Machine-learning estimates, not calculations

{"compound": "chalcopyrite CaGeN2 (001)/rhombohedral NaInS2 (10-14) junction", "method": "ML-estimated r2SCAN+rVV10", "separation work [J m-2]": 1.12}
{"compound": "Pm-3m Ti3InN(100) on R-3m CuCrO2(01-12)", "method": "ML-estimated r2SCAN+rVV10", "remark": "this method failed a lab check: work of separation", "separation work [J m-2]": 2.67}
{"compound": "Fd-3m ZnFe2O4(100) on Fm-3m Ba2MgWO6(100)", "method": "ML-estimated r2SCAN+rVV10", "separation work [J m-2]": 1.87}
{"compound": "Pmmn TaNi3(010) on P-3m1 PdTe2(0001)", "method": "ML-estimated r2SCAN+rVV10", "separation work [J m-2]": 2.68}
{"compound": "tetragonal HfH2 (101)/cubic YB6 (111) junction", "method": "ML-estimated r2SCAN+rVV10", "separation work [J m-2]": 2.35}
{"compound": "tetragonal CrO2 (100)/cubic LuNiSb (100) junction", "method": "ML-estimated r2SCAN+rVV10", "remark": "this method failed a lab check: work of separation", "separation work [J m-2]": 2.62}
{"compound": "tetragonal AgAuF4 (100)/hexagonal CuAlO2 (10-10) junction", "method": "ML-estimated r2SCAN+rVV10", "separation work [J m-2]": 1.3}
{"compound": "rhombohedral Ga2O3 (01-12)/monoclinic BiVO4 (010) junction", "method": "ML-estimated r2SCAN+rVV10", "separation work [J m-2]": 1.81}
{"compound": "tetragonal W5Si3 (100)/orthorhombic Sr2Ge (100) junction", "method": "ML-estimated r2SCAN+rVV10", "remark": "this method failed a lab check: work of separation", "separation work [J m-2]": 2.07}
{"compound": "cubic FeNi3 (111)/cubic Ni3Ge (111) junction", "method": "ML-estimated r2SCAN+rVV10", "separation work [J m-2]": 4.58}
{"compound": "cubic Ni3Ge (111)/cubic YB6 (111) junction", "method": "ML-estimated r2SCAN+rVV10", "separation work [J m-2]": 2.68}
{"compound": "Fm-3m LaSb(100) on I4/mcm Cr5B3(112)", "method": "ML-estimated r2SCAN+rVV10", "separation work [J m-2]": 2.45}
{"compound": "monoclinic ZnSiO3 (110)/tetragonal Sm2O2Te (103) junction", "method": "ML-estimated r2SCAN+rVV10", "separation work [J m-2]": 1.1}
{"compound": "cubic CoSi2 (111)/cubic SrSe (100) junction", "method": "ML-estimated r2SCAN+rVV10", "remark": "this method failed a lab check: work of separation", "separation work [J m-2]": 0.68}
{"compound": "cubic PtSn2 (111)/cubic HfW2 (100) junction", "method": "ML-estimated r2SCAN+rVV10", "separation work [J m-2]": 3.17}
{"compound": "pyrite-type PdSb2 (111)/body-centered tetragonal In (101) junction", "method": "ML-estimated r2SCAN+rVV10", "separation work [J m-2]": 2.02}